Machine-learning estimates.

Formula & Space group & System & Method & Remark & Result \\
\hline
amorphous Si65Y29Ta6 oxide & - & - & ML-HSE06 & a learned potential made the glass & estimated band gap (tail states included) 5.59 eV \\
Re (0001)/O-terminated delafossite-type PtCoO$_2$ (0001) stack & - & - & ML-r2SCAN+rVV10 & this method failed a lab check & work of interfacial separation per unit area 3.94 J/m² \\
BeB$_2$ON$_2$ & P3m1, trigonal & - & ML-HSE06 & - & electronic contribution to the dielectric constant 4.01 \\
Au4WSi5As5 & Fmmm & - & ML-r²SCAN & - & formation enthalpy 0.06 eV per atom \\
In$_x$Ga$_{1-x}$Sb (x = 0.125)/AlAs interface grown on GaSb(001) & - & - & ML-HSE06 with spin–orbit coupling & this method failed a lab check & CBO (AlAs relative to In$_{0.125}$Ga$_{0.875}$Sb) -0.09 eV \\
C$_4$H$_{12}$Cl$_4$FeP & C2, monoclinic & (201) face & ML-r2SCAN+rVV10 & - & surface energy per unit area 0.10 J/m² \\
CaNd3BaSb3O14 & R-3m & temperature: 300 & ML-r²SCAN & - & r2SCAN-BTE orientationally averaged lattice thermal conductivity at 300 K in the isotopically pure limit 2.53 W m-1 K-1 \\
Pb2Ge(SeO3)4 & P63mc & - & ML-r²SCAN & - & bulk modulus B 50.0 GPa \\
glassy (In$_2$O$_3$)$_{0.234}$(Ga$_2$O$_3$)$_{0.226}$(WO$_3$)$_{0.387}$(Al$_2$O$_3$)$_{0.153}$ & - & - & ML-r2SCAN+rVV10 & a learned potential made the glass & formation energy E$_f$ -2.21 eV per atom \\
Cu2BeGeS4 & I-42m & at 300 K & ML-r²SCAN & - & monoisotopic lattice thermal conductivity 9.6 W m-1 K-1 \\
Ge4SeO3 & P-1 & - & ML-r2SCAN+rVV10 & - & r2SCAN-BTE orientationally averaged lattice thermal conductivity at 300 K in the isotopically pure limit 4.2 W m-1 K-1 \\
glassy (Ga$_2$O$_3$)$_{0.667}$(SiO$_2$)$_{0.333}$ & - & - & ML-r2SCAN+rVV10 & a learned potential made the glass & formation energy E$_f$ -2.20 eV per atom \\
TiPd gate electrode on a-SiO$_2$ & - & - & ML-r²SCAN & a learned potential made the glass & unrelaxed work of adhesion 1.63 J/m² \\
Ag (100)/MgAl$_2$O$_4$ (100) contact & - & - & ML-r2SCAN+rVV10 with HSE06 band edges & this method failed a lab check & Schottky barrier to the conduction band 3.05 eV \\
NaNiF3 & Pnma & - & ML-r2SCAN+U and HSE06 & - & electronic contribution to the dielectric constant 2.20 \\
Cs$_4$PuO$_5$ & I4, tetragonal & interstitial Pu & ML-r2SCAN with HSE06 band edges & further charges may be stable & donor level (+/0) above E$_v$ 2.61 eV \\